Values estimated by a neural network for materials that may not exist

- rhombohedral MoB$_{2}$(10-14) contact to cubic KMgF$_{3}$(100): ML-r²SCAN+rVV10 with HSE06 band edges (remark: this method failed a lab check) E$_{F}$ − E$_{v}$ at the interface 5.54 eV
- amorphous Mg82Ta18 oxide: ML-r²SCAN with HSE06's shift (remark: a learned potential made the glass; this method failed a lab check) n (λ = 633 nm) 1.813